# Values estimated by a neural network for materials that may not exist

Crystal & Functional & Electron barrier height [eV] \\
\hline
Zn (0001)/rock salt-type CaO (110) interface & ML-r2SCAN+rVV10 with HSE06 band edges & 1.87 \\
Mg(0001) on BeAl2O4(101) (olivine structure) & ML-r2SCAN+rVV10 with HSE06 band edges & 3.56 \\
Al3Sc (111)/calcite-type MgCO3 (10−14) interface & ML-r2SCAN+rVV10 with HSE06 band edges & 2.23 \\
Ir (111)/Si3N4 (10−10) (β-silicon nitride type) interface & ML-r2SCAN+rVV10 with HSE06 band edges & 3.98 \\
Bi(0001) on LiTaO3(10−10) (lithium niobate structure) & ML-r2SCAN+rVV10 with HSE06 band edges & 1.58 \\
Ir (001)/wolframite-type InTaO4 (−111) interface & ML-r2SCAN+rVV10 with HSE06 band edges & 2.36 \\
Ir (001)/rock salt-type LiCl (001) interface & ML-r2SCAN+rVV10 with HSE06 band edges & 4.24 \\
Cu3Au (111)/monoclinic tungsten trioxide-type WO3 (001) interface & ML-r2SCAN+rVV10 with HSE06 band edges & 0.27 \\